| crystal | symmetry | functional | electronic permittivity |
|---|---|---|---|
| SrZn5S6 | C2/m, monoclinic | ML-r²SCAN and r²SCAN+rVV10 | 5.43 |